# Output of a DFT surrogate for known or invented materials

ML-r2SCAN+rVV10 run on BL In2SeS (remark: this method failed a lab check) finished: work of separation = 0.25 J m-2
ML-r2SCAN+rVV10 run on TaN(10-10) [P-62m]/Pd(111) interface (remark: this method failed a lab check) finished: work of separation = 4.1 J m-2
ML-r2SCAN, from the Fermi surface run on Mn2Be3Bi4N3 in P-3m1 finished: direction-averaged plasma frequency = 4.8 eV
ML-r2SCAN+rVV10 run on Si11H6Cl2SrN in P-1 finished: effective mass of a hole (m*h) = 1.1 mₑ
ML-r2SCAN and r2SCAN+rVV10 run on ZnB2Te2Se2 in P1 finished: static k value = 10
ML-r2SCAN+rVV10 run on C16H11CuF2As3O2P in P-1 finished: effective mass of a hole (m*h) = 9 mₑ
ML-r2SCAN+rVV10 run on a-Al0.55Ti0.36Zr0.09O1.725 (remark: a learned potential made the glass) finished: elastic modulus (E) = 144 GPa
ML-r2SCAN+D3 run on amorphous Ga37Te46S17 (remark: a learned potential made the glass) finished: energy of formation = -0.3 eV/atom
ML-r2SCAN+rVV10 with HSE06 band edges run on Cu(111)/Cs2PbCl6(111) (remark: this method failed a lab check) finished: φBn = -0.1 eV
ML-r2SCAN on a learned potential's paths run on WMg5 in P6322, vacancy-mediated Mg self-diffusion, path: the easiest finished: barrier height for migration = 0.4 eV
ML-r2SCAN+rVV10 with HSE06 band edges run on ε-GaSe(0001)/Sb2Te3(0001) heterointerface finished: valence band offset Ev(GaSe) − Ev(Sb2Te3) = -0.7 eV
ML-r2SCAN+rVV10 run on Sr5OS4 in C2/m finished: effective mass of a hole (m*h) = 1.2 mₑ
ML-DFT-r2SCAN run on a-TiSiOxNy (Ti:Si = 60:40, O:N = 83:17) (remark: a learned potential made the glass) finished: energy of formation = -2.6 eV/atom
ML-DFT-HSE06 run on Ba2Ti2O5 in Pmmm finished: predicted Eg = 0.0 eV
ML-r2SCAN with HSE06's shift run on amorphous Hf80Zr12Cu8 oxide (remark: a learned potential made the glass; this method failed a lab check) finished: predicted optical band gap Eg from the Tauc plot = 4.7 eV
ML-r2SCAN, quasi-harmonic to first order run on LaTiN2 in P4/nmm finished: average linear CTE at 300 K (r2SCAN) = 8 10⁻⁶/K
ML-DFT-r2SCAN run on La5Zr3Mn2C2N8 in R-3m finished: bulk modulus B0 = 161 GPa
ML-DFT-r2SCAN run on Nb8Mn (411) surface in I4/mmm finished: workfunction = 3.8 eV
ML-DFT-HSE06 run on C16H20Cl6N6O2Re in P-1 finished: predicted Eg = 2.9 eV
ML-DFT-r2SCAN run on BaZn3GeN4 in Cm finished: bulk modulus B0 = 132 GPa
ML-r2SCAN+rVV10 run on MgI2(0001)/PbTe(100) interface (remark: this method failed a lab check) finished: work of separation = 0.2 J m-2
ML-r2SCAN+rVV10 run on C13H6S12 in P-1 finished: effective mass of a hole (m*h) = 4 mₑ
ML-DFT-r2SCAN run on PbIrO3 in C2/c, neutral Pb vacancy, Pb-rich finished: formation enthalpy = 2.8 eV
ML-DFT-r2SCAN run on AgSnVO5 in C2/c, temperature: 300 finished: average lattice thermal conductivity κL at 300 K without isotope scattering (Boltzmann transport equation, r2SCAN) = 1.4 W/m-K
ML-DFT-r2SCAN run on Au5Sn on GaN(000-1) finished: interfacial energy per unit area (γ_int) = 0.8 J m-2
ML-r2SCAN+U run on Ni3Sn4BiPSe5O10 in P-1, absolute temperature 300 K finished: lattice thermal conductivity κl in the absence of isotopic disorder = 1.2 W/m-K
ML-DFT-PBEsol run on Rh2AlSi2 in P-3m1 finished: bulk modulus B0 = 185 GPa
ML-r2SCAN with HSE06 band edges run on IrAlO3 in R-3m, Al vacancy defect, in the growth regime where the defect forms most readily (remark: further charges may be stable) finished: energy of defect formation with the Fermi level at the gap centre = 0.6 eV
ML-DFT-r2SCAN run on Ag3Pt electrode on amorphous HfO2, with 4.5 O/nm² at the interface (remark: a learned potential made the glass; this method failed a lab check) finished: gate electrode EWF = 5.9 eV
ML-r2SCAN, quasi-harmonic to first order run on Y4Bi3 in I-43d finished: average linear CTE at 300 K (r2SCAN) = 14 10⁻⁶/K
ML-r2SCAN+U run on RbWF6 in P-1, (010) surface, from the bulk band edges finished: ionization potential (IP) = 5.7 eV
ML-r2SCAN+rVV10 run on SrGa2F8 in I41/acd finished: effective mass of a hole (m*h) = 10 mₑ